Surrogate-model predictions

the K3As (0001)/Ba3As2O8 (0001) interface was studied in ML-predicted r2SCAN+rVV10, where its work of separation equals 1 J/m². the CoAl2O4 (100)/NdN (100) interface was studied in ML-predicted r2SCAN+rVV10, where its work of separation equals 2.07 J/m². the BaO (100)/RuTe2 (100) interface was studied in ML-predicted r2SCAN+rVV10, where its work of separation equals 0.42 J/m². Within ML-predicted r2SCAN+rVV10, the Hf (0001)/AuSn4 (110) interface is found to have a work of separation of 2.91 J/m². the MoP (10-11)/Cu3Al (100) interface was studied in ML-predicted r2SCAN+rVV10, where its work of separation equals 3.25 J/m². Within ML-predicted r2SCAN+rVV10, the NiSi2 (111)/CdF2 (111) interface (remark: this method failed a lab check: work of separation) is found to have a work of separation of 0.77 J/m². Within ML-predicted r2SCAN+rVV10, the BaCu2O2 (001)/ThOTe (001) interface is found to have a work of separation of 0.67 J/m². Within ML-predicted r2SCAN+rVV10, Fm-3m VN(100) on P4/mmm FePd(001) is found to have a work of separation of 3.63 J/m². Within ML-predicted r2SCAN+rVV10, the LiGa (111)/Nb3Ge (100) interface is found to have a work of separation of 2.19 J/m². the V (110)/cubic TaN (100) interface was studied in ML-predicted r2SCAN+rVV10, where its work of separation equals 4.08 J/m². P21/c As2Se3(010) on P-3m1 SrMg2Bi2(0001) was studied in ML-predicted r2SCAN+rVV10, where its work of separation equals 0.49 J/m². I41md NbP(001) on P6/mmm LaGa2(10-12) was studied in ML-predicted r2SCAN+rVV10, where its work of separation equals 2.7 J/m². the Ag2ZnSnS4 (001)/KMgF3 (100) interface was studied in ML-predicted r2SCAN+rVV10, where its work of separation equals 0.47 J/m². Fm-3m Ir(110) on I4/mcm Hf2Ge(101) was studied in ML-predicted r2SCAN+rVV10, where its work of separation equals 5.07 J/m². Within ML-predicted r2SCAN+rVV10, Pnma Co2Si(001) on P3121 GaPO4(10-10) (remark: this method failed a lab check: work of separation) is found to have a work of separation of 0.95 J/m². the WC (10-10)/Ge (110) interface was studied in ML-predicted r2SCAN+rVV10 (remark: this method failed a lab check: work of separation), where its work of separation equals 2.6 J/m². Within ML-predicted r2SCAN+rVV10, Nb(110) on Mo2C(110) (ζ-Fe2N structure) (remark: this method has passed no lab check, and failed one on pairs that react) is found to have a work of separation of 4.52 J/m². the PtSn (10-11)/CuAlTe2 (001) interface was studied in ML-predicted r2SCAN+rVV10 (remark: this method failed a lab check: work of separation), where its work of separation equals 1.07 J/m². the NdPt2 (111)/Li2O (111) interface was studied in ML-predicted r2SCAN+rVV10 (remark: this method failed a lab check: work of separation), where its work of separation equals 1.2 J/m². the TaN (10-11) [P-6m2]/CsN3 (110) interface was studied in ML-predicted r2SCAN+rVV10 (remark: this method failed a lab check: work of separation), where its work of separation equals 0.93 J/m². the Rb2S (110)/YNiSb (110) interface was studied in ML-predicted r2SCAN+rVV10, where its work of separation equals 0.97 J/m². the Nb2GaC (0001)/SrF2 (110) interface was studied in ML-predicted r2SCAN+rVV10 (remark: this method failed a lab check: work of separation), where its work of separation equals 0.55 J/m². the TbAs (100)/SrCaSi (001) interface was studied in ML-predicted r2SCAN+rVV10 (remark: this method failed a lab check: work of separation), where its work of separation equals 1.02 J/m². the fcc Co (111)/LaZn (100) interface was studied in ML-predicted r2SCAN+rVV10, where its work of separation equals 3.15 J/m². Within ML-predicted r2SCAN+rVV10, the Pd (110)/RuO2 (101) interface is found to have a work of separation of 2.03 J/m². P63mc MgTe(10-10) on R-3m BaGeF6(10-10) was studied in ML-predicted r2SCAN+rVV10, where its work of separation equals 0.37 J/m². the Cu2O (110)/HfS2 (0001) interface was studied in ML-predicted r2SCAN+rVV10, where its work of separation equals 0.87 J/m². Within ML-predicted r2SCAN+rVV10, F-43m ScPdSb(100) on F-43m HfPdSn(100) is found to have a work of separation of 2.74 J/m². the Zr (10-10)/MgO (100) interface was studied in ML-predicted r2SCAN+rVV10 (remark: this method failed a lab check: work of separation), where its work of separation equals 1.2 J/m². Within ML-predicted r2SCAN+rVV10, the TaN (11-20) [P-6m2]/NdSe (100) interface is found to have a work of separation of 2.25 J/m². Within ML-predicted r2SCAN+rVV10, the Ta2Se (001)/Hf2Si (001) interface is found to have a work of separation of 2 J/m². Within ML-predicted r2SCAN+rVV10, P63/mmc MnSb(10-10) on P2/c MgWO4(110) (remark: this method failed a lab check: work of separation) is found to have a work of separation of 0.57 J/m².